Note: every value here is a machine-learned estimate of the named method's result; none was calculated or measured. Some random noise has been added.

Here the dopant segregation energy (best interface site relative to the semiconductor interior, negative if the interface is preferred) for the CaBi2/Si(100) heterointerface hosting antimony on a host lattice site (remark: an idealized interface) is given by ML-r2SCAN as -1.75 eV.
Entry for an extra titanium atom between lattice sites at the TaNi2/Ge(111) interface (remark: an idealized interface): ML-r2SCAN bulk-to-interface segregation energy = -2.9 eV.
The ML-r2SCAN result for the best-site segregation energy (interface minus semiconductor interior) of a single zinc atom replacing Si at the SiGe(100) face beneath a layer of IrO2 (remark: an idealized interface) is about -1.08 eV.
Our ML-r2SCAN estimate of the solute segregation energy (energy with the dopant at its preferred interface site less that with it in the semiconductor) for substitutional indium on the Si site where NbS meets Si(100) (remark: an idealized interface) is -2.5 eV.
For one boron atom in an interstitial position at an interface site in the Cr/SiGe(100) stack (remark: an idealized interface), we find the ML-r2SCAN segregation energy per atom (most stable interface position minus a position inside the semiconductor) to be -0.6 eV.
At the ML-r2SCAN level, the segregation energy (best interface site versus semiconductor bulk, negative values favour pile-up) for boron at a site normally held by Si at the interface between Ho2Si2O7 and Si(100) (remark: an idealized interface; a learned potential made the glass) is 0.1 eV.
We report the ML-r2SCAN segregation energy for substitutional aluminum at the SiGe(100) face beneath a layer of TiNi2Ga (remark: an idealized interface) as about -0.85 eV.
This section concerns phosphorus at a site normally held by Si located at the Si(100)/Y2In (relaxed from COD 1539401) boundary (remark: an idealized interface), whose interface segregation energy (referenced to the dopant inside the semiconductor, negative if the best interface site attracts it) in ML-r2SCAN is -1.53 eV.
Next is a single carbon interstitial located at the SiGe(100)/Ru (hcp) boundary (remark: an idealized interface), where ML-r2SCAN puts the interface segregation energy (referenced to the dopant inside the semiconductor, negative if the best interface site attracts it) at about -2.4 eV.
Property: solute segregation energy (energy with the dopant at its preferred interface site less that with it in the semiconductor); system: an extra scandium atom between lattice sites at the boundary between Si(100) and a film of HfIr3 (relaxed from COD 1522740) (remark: an idealized interface); ML-r2SCAN value: -3.72 eV.
System: interstitial zinc at the interface between Rh2Si (Co2Si type) and Si(110) (remark: an idealized interface); functional: ML-r2SCAN; interfacial segregation energy (energy at the preferred interface site, taking the semiconductor interior as zero): -1.75 eV.
The ML-r2SCAN interface segregation energy for Lu3Si5 on Ge(111) with the sulfur interstitial at the interface (remark: an idealized interface) is -3.2 eV.
The entry for the As_Ge substitutional defect at the Ge(110) face beneath a layer of TaGe2 (remark: an idealized interface) records the ML-r2SCAN best-site segregation energy (interface minus semiconductor interior) as about -1.1 eV.
